Properties predicted by machine learning for possibly hypothetical materials

Cd1 Rh2 S4 (Fd-3m), Y atom occupying a Cd lattice site (Y(Cd)) by ML-DD-RSH-CAM (remark: further charges may be stable) -> (+1/0) donor level below the conduction band 0.20 eV
Ca2 Se3 Sr1 (P-3m1), F atom occupying a Se lattice site (F(Se)) by ML-r²SCAN+rVV10 with HSE06 band edges (remark: further charges may be stable) -> (+1/0) donor level below the conduction band 0.05 eV
Na2 Pt1 Se2 (Cmc2_1), F atom occupying a Se lattice site (F(Se)) by ML-HSE06 (remark: further charges may be stable) -> (+1/0) donor level below the conduction band 1.12 eV
As1 Ir1 Sb1 (P2_1/c), H interstitial defect (H(i)) by ML-HSE06 (remark: further charges may be stable) -> (+1/0) donor level below the conduction band 0.07 eV
Al3 Ga1 N4 (Pmn2_1), C atom occupying a N lattice site (C(N)) by ML-HSE06 (remark: further charges may be stable) -> (+1/0) donor level below the conduction band 4.27 eV
Cu1 Na1 S3 Ti1 (Pnma), F atom occupying a S lattice site (F(S)) by ML-HSE06 (remark: further charges may be stable) -> (+1/0) donor level below the conduction band 0.13 eV
O4 Sc1 Ta1 (Pnc2), Ce atom occupying a Ta lattice site (Ce(Ta)) by ML-r²SCAN with HSE06 band edges (remark: further charges may be stable) -> (+1/0) donor level below the conduction band 4.35 eV
Li2 S4 Sn1 Zn1 (I-42m), antisite Zn on the Li sublattice (Zn(Li)) by ML-HSE06 (remark: further charges may be stable) -> (+1/0) donor level below the conduction band 0.22 eV
Ba6 H1 O1 Rb2 Sb5 (I4/mcm), antisite Sb on the Rb sublattice (Sb(Rb)) by ML-r²SCAN with HSE06 band edges (remark: further charges may be stable) -> (+1/0) donor level below the conduction band 1.09 eV
As3 Sb1 Si2 Zn2 (C2), Mg atom occupying a Si lattice site (Mg(Si)) by ML-DD-RSH-CAM (remark: further charges may be stable) -> (+1/0) donor level below the conduction band 1.40 eV
B1 Bi3 O8 Rb4 (P-1), B monovacancy (V(B)) by ML-r²SCAN with HSE06 band edges (remark: further charges may be stable) -> (+1/0) donor level below the conduction band 2.57 eV
Hg3 Mg1 S4 (P-43m), H interstitial defect (H(i)) by ML-DD-RSH-CAM (remark: further charges may be stable) -> (+1/0) donor level below the conduction band 0.03 eV
Cu2B2SeO3 (C2), Br on Se's site by ML-HSE06 (remark: further charges may be stable) -> (+1/0) donor level below the conduction band 0.61 eV
Bi1 Ca3 N1 (Pm-3m), O atom occupying a Bi lattice site (O(Bi)) by ML-HSE06 (remark: further charges may be stable) -> (+1/0) donor level below the conduction band 0.43 eV
Ag1 In1 S2 (I-42d), Cl atom occupying a S lattice site (Cl(S)) by ML-HSE06 (remark: further charges may be stable) -> (+1/0) donor level below the conduction band 0.00 eV
As1 Cs1 Se2 (Pbca), Ba atom occupying a Cs lattice site (Ba(Cs)) by ML-HSE06 (remark: further charges may be stable) -> (+1/0) donor level below the conduction band 0.53 eV
P1 Rh1 Zr1 (F-43m), Zr monovacancy (V(Zr)) by ML-HSE06 (remark: further charges may be stable) -> (+1/0) donor level below the conduction band 1.25 eV
Cl1 Cr1 O3 Rb1 (P2_1/c), O monovacancy (V(O)) by ML-HSE06 (remark: further charges may be stable) -> (+1/0) donor level below the conduction band 2.21 eV
Ag1 Te2 Tm1 (I-42d), Ag self-interstitial (Ag(i)) by ML-r²SCAN+rVV10 with HSE06 band edges (remark: further charges may be stable; 4f levels left out) -> (+1/0) donor level below the conduction band 0.23 eV
N6 O1 P4 (Pnnm), As atom occupying an O lattice site (As(O)) by ML-r²SCAN with HSE06 band edges (remark: further charges may be stable) -> (+1/0) donor level below the conduction band 4.56 eV
Sr4O(SeO3)Se2 (Pm), interstitial Li by ML-r²SCAN with HSE06 band edges (remark: further charges may be stable) -> (+1/0) donor level below the conduction band 0.36 eV
Mo2 Na2 O7 (P-1), O monovacancy (V(O)) by ML-HSE06 (remark: further charges may be stable) -> (+1/0) donor level below the conduction band 0.98 eV
CuZn2AlTe4 (I-42m), Se on Al's site by ML-HSE06 (remark: further charges may be stable) -> (+1/0) donor level below the conduction band 1.74 eV
Ge1 O2 (Pbcn), Sb atom occupying a Ge lattice site (Sb(Ge)) by ML-r²SCAN with HSE06 band edges (remark: further charges may be stable) -> (+1/0) donor level below the conduction band 0.02 eV
Ga1 Nb1 O6 Sr2 (Fm-3m), H interstitial defect (H(i)) by ML-r²SCAN with HSE06 band edges (remark: further charges may be stable) -> (+1/0) donor level below the conduction band 0.94 eV
Li1 N2 O6 Rb1 (P2_12_12_1), Li monovacancy (V(Li)) by ML-HSE06 (remark: further charges may be stable) -> (+1/0) donor level below the conduction band 5.09 eV
As1 Ca6 P1 Sb2 (P2_1/c), C atom occupying a P lattice site (C(P)) by ML-HSE06 (remark: further charges may be stable) -> (+1/0) donor level below the conduction band 1.45 eV
N3 Sc2 Y1 (P-3m1), H interstitial defect (H(i)) by ML-r²SCAN with HSE06 band edges (remark: further charges may be stable) -> (+1/0) donor level below the conduction band 0.01 eV
Mg1 O6 Ti2 Zn1 (P-1), Co atom occupying a Mg lattice site (Co(Mg)) by ML-r²SCAN with HSE06 band edges (remark: further charges may be stable) -> (+1/0) donor level below the conduction band 3.09 eV
Cd1 Mg1 O2 (Cm), In atom occupying a Cd lattice site (In(Cd)) by ML-HSE06 (remark: further charges may be stable) -> (+1/0) donor level below the conduction band 0.04 eV
CaTe (P63mc), Ca on Te's site by ML-r²SCAN+rVV10 with HSE06 band edges (remark: further charges may be stable) -> (+1/0) donor level below the conduction band 1.04 eV
Ga3 In1 N4 (P-43m), Ge atom occupying a N lattice site (Ge(N)) by ML-r²SCAN with HSE06 band edges (remark: further charges may be stable) -> (+1/0) donor level below the conduction band 0.79 eV